Learned estimates of DFT results:

ML-r²SCAN run on Hf2SnAs (space group No. 206) finished: transverse sound velocity = 2.1 km s⁻¹
ML-r²SCAN run on MoCoCu2 (space group No. 63) finished: transverse sound velocity = 2.8 km s⁻¹
ML-r²SCAN+rVV10 run on AlAgPoGeTe4Se2 (space group No. 82) finished: transverse sound velocity = 1.4 km s⁻¹
ML-r²SCAN run on Sr4Ca3Mn2 (space group No. 12) finished: transverse sound velocity = 1.8 km s⁻¹
ML-r²SCAN run on YPtAl11 (space group No. 12) finished: transverse sound velocity = 2.9 km s⁻¹
ML-r²SCAN run on Sr2MnRh4As3 (space group No. 115) finished: transverse sound velocity = 2.5 km s⁻¹
ML-r²SCAN run on HfTiBiP (space group No. 187) finished: transverse sound velocity = 2.7 km s⁻¹
ML-r²SCAN+rVV10 run on KAuS (space group Cc) finished: transverse sound velocity = 1.3 km s⁻¹
ML-r²SCAN run on Zn2Cd(HPO4)2(H2PO4)2 (space group P21/c) finished: transverse sound velocity = 3.0 km s⁻¹
ML-r²SCAN run on Cu2TiTaN4 (space group No. 10) finished: transverse sound velocity = 3.0 km s⁻¹
ML-r²SCAN+rVV10 run on C8H8ClAgP2 (space group No. 2) finished: transverse sound velocity = 1.6 km s⁻¹
ML-r²SCAN+rVV10 run on Lu8Br21Cl3 (space group No. 12) finished: transverse sound velocity = 1.3 km s⁻¹